Surrogate-model predictions

According to ML-estimated r2SCAN meta-GGA, Lu migration by the interstitial mechanism in In2O3 (Ia-3) (bixbyite, charge +3) has a migration barrier of 1.89 eV.
At the ML-predicted r2SCAN meta-GGA level, diffusion of interstitial H in NiSi2 (Fm-3m) (fluorite-type) shows a migration barrier of 0.6 eV.
At the surrogate HSE06 hybrid DFT level, migration of the Zr_Ga–V_Ga pair in GaP (2- charge state) shows a migration barrier of 2.19 eV.
According to surrogate HSE06 hybrid DFT, diffusion of interstitial Ti in CSi (P63mc) (4H, 1+ charge state) has a migration barrier of 3.08 eV.
At the estimated r2SCAN meta-GGA level, diffusion of interstitial Au in SeZn (1+ charge state) shows a migration barrier of 0.45 eV.
At the surrogate HSE06 hybrid DFT level, diffusion of As-site Br via As vacancies in zinc-blende AlAs (#216) (singly negative) shows a migration barrier of 2.82 eV.
According to surrogate r2SCAN meta-GGA, Mn migration by the vacancy mechanism in Ge (Fd-3m) (diamond-cubic, on Ge's site, paired with a vacancy of Ge, charge -2) has a migration barrier of 1.01 eV.
According to ML-predicted r2SCAN meta-GGA, diffusion of interstitial As in C (Fd-3m) (diamond-cubic, neutral charge state) has a migration barrier of 4.42 eV.
According to ML-estimated HSE06 hybrid DFT, diffusion of interstitial Mo in Al2O3 (C2/m) (θ-phase, 3+ charge state) has a migration barrier of 1.39 eV.
According to ML-estimated r2SCAN meta-GGA, diffusion of interstitial C in CdTe (2+ charge state) has a migration barrier of 0.8 eV.
According to ML-predicted r2SCAN meta-GGA, diffusion of interstitial Bi in La2O3 (P-3m1) (hexagonal, 1+ charge state) has a migration barrier of 0.79 eV.
At the ML-predicted r2SCAN meta-GGA level, diffusion of interstitial Al in InP (1+ charge state) shows a migration barrier of 1.13 eV.
According to ML-estimated HSE06 hybrid DFT, diffusion of interstitial Mo in O2Zr (P42/nmc) (tetragonal, 1+ charge state) has a migration barrier of 2.05 eV.
According to ML-predicted r2SCAN meta-GGA, diffusion of interstitial Ta in GeSi (F-43m) (ordered zinc-blende, 1- charge state) has a migration barrier of 2.03 eV.
According to ML-estimated r2SCAN meta-GGA, Nb migration by the interstitial mechanism in Y2O3 (Ia-3) (bixbyite, charge +1) has a migration barrier of 1.83 eV.
At the ML-r2SCAN meta-GGA level, Zn migration by the vacancy mechanism in Cu (Fm-3m) (fcc, on Cu's site, paired with a vacancy of Cu) shows a migration barrier of 0.84 eV.